Formula	Method	Remark	Result
amorphous SiO2/HfO2 with an oxide layer of 75% Ac and 25% In	ML-r2SCAN meta-GGA	a learned potential made the glass; this method failed a lab check; the HfO2 is largely crystalline	gate threshold voltage shift -0.55 V
Zn0.6875Cd0.3125Se/Al0.75Ga0.25As0.375P0.625 on MgS0.4375Se0.5625(001)	ML-HSE06+SOC	this method failed a lab check	valence band discontinuity ΔEv (positive if higher in the first layer) -0.4 eV
hexagonal C(0001)/orthorhombic RuGa₂(111) junction	ML-r²SCAN+rVV10	this method failed a lab check	work per unit area to separate the interface into two free surfaces 0.4 J m⁻²
c-BN(001)–VB₂ interface	ML-r²SCAN with HSE06 band edges	this method failed a lab check	n-type Schottky barrier 2.8 eV